Estimated by a model fitted to DFT

| crystal | theory | remark | result |
|---|---|---|---|
| film of tetragonal YSi2(001) on Ni3P(100) | ML-r2SCAN+rVV10 | - | interface separation energy 3.18 J/m^2 |
| film of Sc3InN(100) on Cu3Sn(021) | ML-r2SCAN+rVV10 | - | interface separation energy 2.5 J/m^2 |
| film of Ba3As2O8(01-12) on Bi2S3(100) | ML-r2SCAN+rVV10 | - | interface separation energy 0.51 J/m^2 |
| film of NiS(02-21) on NbAu2(10-11) | ML-r2SCAN+rVV10 | - | interface separation energy 2.3 J/m^2 |
| film of ZrTe3(001) on Ti2AlN(0001) | ML-r2SCAN+rVV10 | - | interface separation energy 2.42 J/m^2 |
| film of Li(110) on ThN(110) | ML-r2SCAN+rVV10 | - | interface separation energy 1.53 J/m^2 |
| film of YPt3(100) on BaCu2O2(001) | ML-r2SCAN+rVV10 | this method failed a lab check: work of separation | interface separation energy 2.35 J/m^2 |
| film of SrGa4(101) on MoSe2(0001) | ML-r2SCAN+rVV10 | this method failed a lab check: work of separation | interface separation energy 0.77 J/m^2 |
| film of Ti6Ge5(010) on YbHg(100) | ML-r2SCAN+rVV10 | - | interface separation energy 2.33 J/m^2 |
| film of V3Si(100) on HoRh(100) | ML-r2SCAN+rVV10 | - | interface separation energy 4.79 J/m^2 |
| Im-3m Mo(110) on I4/mmm Dy2O2Te(101) | ML-r2SCAN+rVV10 | this method failed a lab check: work of separation | interface separation energy 1.72 J/m^2 |
| Cd(0001) on CaWO4(112) (scheelite structure) | ML-r2SCAN+rVV10 | this method failed a lab check: a work of adhesion's change between two substrates | work of interfacial separation per unit area 0.44 J/m^2 |